Estimated by a model fitted to DFT

compound, theory, remark, work of separation [J/m²]
I41md NbAs(001) on Cmcm La3TaO7(110), ML-predicted r2SCAN+rVV10, this method failed a lab check: work of separation, 2
TiSi2 (001) (Fddd)/cubic Fe3O4 (100), ML-predicted r2SCAN+rVV10, -, 2.3
Fm-3m LaSe(100) on Fm-3m SrCl2(111), ML-predicted r2SCAN+rVV10, this method failed a lab check: work of separation, 0.5
tetragonal WSi2 (110)/hexagonal Hf5Al3N (0001), ML-predicted r2SCAN+rVV10, -, 3.8
cubic Na2S (111)/trigonal SrMg2Sb2 (0001), ML-predicted r2SCAN+rVV10, -, 1
Y (0001)/IrO2 (101) (rutile type) interface, ML-predicted r2SCAN+rVV10, "this method has passed no lab check, and failed one on pairs that react", 5.8
rutile-type RuO2 (110)/cubic Fe (100), ML-predicted r2SCAN+rVV10, -, 3.2
orthorhombic BaZnOS (010)/monoclinic Ba2Bi2O5 (011), ML-predicted r2SCAN+rVV10, -, 0.7
P6/mmm FeSn(0001) on Fd-3m Ti2C(111), ML-predicted r2SCAN+rVV10, -, 4.2
tetragonal Ba2Nb5O9 (001)/face-centered cubic Au (110), ML-predicted r2SCAN+rVV10, -, 1.6
B1 NdSb (100)/tetragonal WSi2 (001), ML-predicted r2SCAN+rVV10, -, 2
orthorhombic YSi (111)/cubic CdTe (110), ML-predicted r2SCAN+rVV10, this method failed a lab check: work of separation, 0.9
trigonal CuScS2 (11-20)/cubic CdTe (110), ML-predicted r2SCAN+rVV10, -, 0.6
P4/nmm HfSiS(001) on F-43m BN(100), ML-predicted r2SCAN+rVV10, this method failed a lab check: work of separation, 2.1
body-centered cubic Ta (110)/NaCl-type InTe (111), ML-predicted r2SCAN+rVV10, -, 2.4
oP10-CrB4 (001)/cubic RuAl (111), ML-predicted r2SCAN+rVV10, -, 4.4
cubic TiC (100)/SiO2 (101) (I-42d), ML-predicted r2SCAN+rVV10, this method failed a lab check: work of separation, 1.5
cubic Ca (100)/hexagonal MnTe (10-12), ML-predicted r2SCAN+rVV10, this method failed a lab check: work of separation, 1.4
tetragonal BaTe2 (100)/cubic PbTe (100), ML-predicted r2SCAN+rVV10, -, 0.5
B2 YbIn (110)/cubic Ir (100), ML-predicted r2SCAN+rVV10, -, 4.3
orthorhombic Cs2S3 (010)/rhombohedral NaTmS2 (10-14), ML-predicted r2SCAN+rVV10, -, 0.4
cubic AlAs (110)/cubic BaZrO3 (110), ML-predicted r2SCAN+rVV10, -, 1.7
Ta (110)/Pt-ended PtCoO2 (0001) (delafossite type) interface, ML-predicted r2SCAN+rVV10, "this method has passed no lab check, and failed one on pairs that react", 7.1
P4/mmm TiAl(001) on I4/mcm TiSb2(112), ML-predicted r2SCAN+rVV10, -, 3.3
D8m W5Si3 (110)/cubic HfRu (100), ML-predicted r2SCAN+rVV10, -, 4.9
Pm-3m TaIr3(100) on P-4m2 InGaP2(112) [zincblende (110)], ML-predicted r2SCAN+rVV10, this method failed a lab check: work of separation, 3.7
P4/mmm CuAu(101) on P63/mmc CuS(0001), ML-predicted r2SCAN+rVV10, -, 1.6
Pnma TiSi(210) on P63/mmc Ru(10-11), ML-predicted r2SCAN+rVV10, -, 4.7
Fm-3m LaSb(100) on Pa-3 ZnSe2(100), ML-predicted r2SCAN+rVV10, this method failed a lab check: work of separation, 1
monoclinic Te2O5 (10-1)/orthorhombic PtF4 (010), ML-predicted r2SCAN+rVV10, -, 0.7
3C-Ag (110)/tetragonal AlInP2 (001) [zincblende (100)], ML-predicted r2SCAN+rVV10, this method failed a lab check: work of separation, 1.4
Pm-3m TiRu(110) on P6/mmm AlB2(10-12), ML-predicted r2SCAN+rVV10, -, 4.2